Approximate values: calculated results with some random noise added.

For a system consisting of Ta_{i} diffusion in zinc-blende GaSb (F-43m, no. 216, doubly positive, unpaired electrons: 3) (remark: The search reached its limit of time before it had tried every likely hop, so a lower path is likelier than usual; The lowest form's or the saddle's largest moves, in the smaller cell and then in HSE06, add up to over 0.8 Å, so HSE06's value is less sure), the approximate r2SCAN energy barrier for three-dimensional migration is 1.34 eV.
The approximate HSE06 result for the partition energy ΔE (in Si − in Si0.75Ge0.25) of F_i at the Si/Si0.75Ge0.25(001) heterointerface (1.66×10¹⁴ cm⁻²) (remark: the alloy is an ordered stand-in) is about -0.24 eV.
For a pair made of a F interstitial and an Al substitutional on Hf (F_{i}–Al_{Hf}) in monoclinic HfO2 (remark: Al_Hf–F_i(0) can rearrange into a lower defect; Al_Hf–F_i can rearrange into a lower defect), the metastable (0/-1) defect level above the top of the valence band at the approximate HSE06 level of theory is about 2.69 eV.
The table lists the approximate HSE06 binding energy Eb (positive means attraction) for neutral pair from neutral constituents for a pair made of an O substitutional on P and a Cd substitutional on In (OP–CdIn) in ZB InP as about 1.6 eV.
